Machine-learning estimates, not calculations

rhombohedral thallium bismuth sulfide (011̄2) covered by trigonal Sb₂Te(0001); ML-r2SCAN+rVV10 (remark: this method failed a lab check: work of separation); W_sep 0.4 J/m^2
tetragonal tin dioxide (100) covered by antifluorite lithium oxide (111); ML-r2SCAN+rVV10; W_sep 0.6 J/m^2
P-31m BaSb2O6(10-12) on I4/mmm Ba4Sb2O(001); ML-r2SCAN+rVV10; W_sep 1.6 J/m^2
antifluorite dirhodium phosphide (100) covered by β′-TaRu(101); ML-r2SCAN+rVV10; W_sep 5.2 J/m^2
TiSi2-type RuAl₂(111) covered by cubic SrHg(110); ML-r2SCAN+rVV10 (remark: this method failed a lab check: work of separation); W_sep 1.7 J/m^2
tetragonal zinc gallium telluride (001) covered by tetragonal barium calcium tungstate (110); ML-r2SCAN+rVV10; W_sep 1.1 J/m^2
monoclinic ditellurium pentoxide (001) covered by olivine-type calcium orthogermanate (100); ML-r2SCAN+rVV10; W_sep 1.2 J/m^2
cubic SiGe(110) covered by orthorhombic cobalt monoboride (210); ML-r2SCAN+rVV10 (remark: this method failed a lab check: work of separation); W_sep 2.9 J/m^2
fcc aluminum(111) covered by orthorhombic Nb₃B₄(001); ML-r2SCAN+rVV10; W_sep 3.6 J/m^2
α-BaCu₂S₂(101) covered by trigonal zirconium ditelluride (0001); ML-r2SCAN+rVV10 (remark: this method failed a lab check: work of separation); W_sep 0.5 J/m^2
antiperovskite Sr₃BiN(110) covered by trigonal MgBe₂N₂(0001); ML-r2SCAN+rVV10; W_sep 0.5 J/m^2
tin selenide (010) (Cmcm) covered by rock-salt lithium iodide (111); ML-r2SCAN+rVV10; W_sep 0.3 J/m^2
tetragonal terbium oxytelluride (101) covered by tetragonal molybdenum disilicide (110); ML-r2SCAN+rVV10 (remark: this method failed a lab check: work of separation); W_sep 1.3 J/m^2
cubic hafnium carbide (100) covered by cubic TbHg(100); ML-r2SCAN+rVV10; W_sep 2.4 J/m^2
C49-structured titanium disilicide (111)/rhodium(111) interface; ML-r2SCAN+rVV10 (remark: this method has passed no lab check, and failed one on pairs that react); W_sep 4.7 J/m^2
MAX-phase Zr₂InN(0001) covered by hexagonal nickel nitride (101̄1); ML-r2SCAN+rVV10; W_sep 4.9 J/m^2
Fm-3m Ag(111) on Pnma Nb2C(100); ML-r2SCAN+rVV10; W_sep 2.5 J/m^2
rhombohedral germanium telluride (112̄0) covered by cubic calcium sulfide (100); ML-r2SCAN+rVV10; W_sep 0.4 J/m^2
cubic ZrRu(100) covered by hexagonal NbAu₂(101̄0); ML-r2SCAN+rVV10; W_sep 4.9 J/m^2
cubic holmium monotelluride (100) covered by hexagonal dihafnium sulfide (0001); ML-r2SCAN+rVV10; W_sep 2.1 J/m^2
F-43m InAs(110) on Cmc21 K2Se3(100); ML-r2SCAN+rVV10; W_sep 0.6 J/m^2
cubic indium arsenide (100) covered by cubic iron(100); ML-r2SCAN+rVV10 (remark: this method failed a lab check: work of separation); W_sep 2.4 J/m^2
monoclinic tantalum diantimonide (001) covered by orthorhombic hafnium monosilicide (001); ML-r2SCAN+rVV10; W_sep 2.7 J/m^2
tetragonal bismuth oxybromide (001) covered by tetragonal molybdenum disilicide (001); ML-r2SCAN+rVV10 (remark: this method failed a lab check: work of separation); W_sep 0.4 J/m^2